Estimated by a model fitted to DFT

Fd-3m YPt2(111) on Cmcm InI(001) was studied in ML-predicted r2SCAN+rVV10 (remark: this method failed a lab check: work of separation), where its work of separation W_sep equals 1.59 J/m2.
hexagonal La(0001)/Tc(0001) was studied in ML-predicted r2SCAN+rVV10, where its work of separation W_sep equals 3.32 J/m2.